Estimated by a model fitted to DFT

Formula; Functional; Remark; W_sep [J m-2]
Mo₂B(101) deposited on In(101); ML-estimated r2SCAN+rVV10; -; 2.8
Hf₂N₂S(01-11) deposited on Y₃GaO₆(110); ML-estimated r2SCAN+rVV10; -; 1.2
LaYO₃(110) deposited on MgGeP₂(100); ML-estimated r2SCAN+rVV10; -; 1.6
P-6m2 MoC(10-10) on Fm-3m ZrN(100); ML-estimated r2SCAN+rVV10; -; 3.2
CdAs₂(100) deposited on GaTe(20-1); ML-estimated r2SCAN+rVV10; -; 0.3
Ta(110) deposited on Ge₂ON₂(110); ML-estimated r2SCAN+rVV10; this method failed a lab check: work of separation; 2.9
I4/mcm Mo2B(001) on Fm-3m Pt(100); ML-estimated r2SCAN+rVV10; -; 6.3
Y(0001) coating on α-silicon nitride-structured Si₃N₄(10−10); ML-estimated r2SCAN+rVV10; this method failed its lab check; 3.6
Cmcm Hf3AlN(021) on Pnma NiGe(011); ML-estimated r2SCAN+rVV10; -; 3.6
ThN(100) deposited on RuAl(111); ML-estimated r2SCAN+rVV10; -; 3.9
AgMg(110) coating on NiSi(210); ML-estimated r2SCAN+rVV10; this method has passed no lab check, and failed one on pairs that react; 2.4
P6222 NbSi2(10-10) on Pm-3m Pd3Sn(100); ML-estimated r2SCAN+rVV10; -; 4.1